These calculated values have been blurred a little, so none is exact.

Q: What is the approximate r2SCAN+rVV10 with HSE06 band edges conduction band step from the substrate to the film for I4/mmm Nd2O2Te(102) on P-3m1 Sm2O2S(01-11) (remark: 4f levels left out)? A: about -0.05 eV.
The approximate r2SCAN with HSE06 band edges prediction for the n-type Schottky barrier height of NiSi2 on AlGaN2(000-1) (remark: this method failed its lab check) is about 1.10 eV.
If you need the binding energy of the complex (neutral defects, positive = bound) for a F(O)-Y(Sn) pair in α-SnO (#129) (remark: F_O–Y_Sn(0) has rearranged away from the named sites), approximate HSE06 gives about 1.1 eV.
We report the approximate HSE06 binding energy of the complex ((Hf(In)-Si(In))²⁺ formed from Hf(In)¹⁺ + Si(In)¹⁺, positive = bound) for a Hf(In)-Si(In) pair in bixbyite In₂O₃ (#206) as -0.09 eV.
The approximate HSE06+SOC functional places the conduction band step from the first layer to the second layer for the Hg₀.₅Cd₀.₅S/CdS interface on InP(001) at 0.46 eV.
The table lists the approximate HSE06 relative energy (Ga site in bulk-like In₀.₅Ga₀.₅As vs. main interface site) for a substitutional Zn impurity (Ga or In site) at the In₀.₅Ga₀.₅As/InP(001) interface (at a coverage of 1.43 × 10¹⁴ atoms cm⁻²) as 0.0 eV.
Our approximate r²SCAN estimate of the vacancy formation energy E_f for diffusion of the Co(Cu)-Vac(Cu) complex in fcc Cu (#225) is about 0.8 eV.
As for a Mo(W)-N(Se) pair in 2H-WSe₂, the acceptor level (0/1-) below Ec with approximate HSE06 comes out at about 1.17 eV.
The value we adopt for the approximate HSE06 transition level (1+/1-) above Ev of P on Si's site in ZrSiO4 (I41/amd) is 5.63 eV.
Density functional theory with approximate r2SCAN with hybrid band edges puts the hole tunneling barrier for the 4H-SiC–a-La₀.₇Ca₀.₃O₁.₃₅ interface (remark: a learned potential made the glass) at about 2.04 eV.
Checked the approximate r²SCAN migration barrier in all three dimensions for Ca hopping between interstitial positions in zincblende CdTe (#216, q = +2) and got 1.0 eV.
Turning to a S(N)-Hᵢ pair in alpha-GaN, the approximate HSE06 binding energy of the complex (neutral defects, positive = bound) amounts to about 1.5 eV.
Applied to a N(O)-Ta(Hf) pair in ordered Hf₀.₅Zr₀.₅O₂ (#7, ordered alloy) (remark: the host may rearrange around N_O–Ta_Hf(+6); N_O–Ta_Hf(+6) may not be converged), approximate r²SCAN gives the metastable transition level (6+/5+) above Ev as 0.50 eV.
Within approximate r2SCAN (Ansatz, on a learned potential's structure, mesh ang: 32), the segregation energy per defect for a (10-15) grain boundary in Ru with C in hole 1 and O for its tight atom comes to about -1.67 eV.
The entry for P63/mmc Ru2B3(10-10) on P42/mnm MgF2(110) (remark: this method failed a lab check: work of separation) records the approximate r2SCAN+rVV10 work of separation as about 1.44 J/m².
Using approximate r²SCAN, we find that the energy change on moving the impurity from the main interface site to the Sb site in the 7th atomic layer of GaSb for C_Sb at the InAs/GaSb(001) interface (at a coverage of 1.33 × 10¹⁴ atoms cm⁻²) is 0.13 eV.
Question: For diffusion of the Zr(Mo)-Vac(Mo) complex in bcc Mo (#229), what is the activation energy for diffusion in approximate r²SCAN? Answer: about 4.30 eV.
With approximate r2SCAN with HSE06 band edges, the n-type Schottky barrier height for a Hf₄CuSi₄/β-Ga₂O₃(001) Schottky contact (remark: this method failed its lab check) is about 0.3 eV.
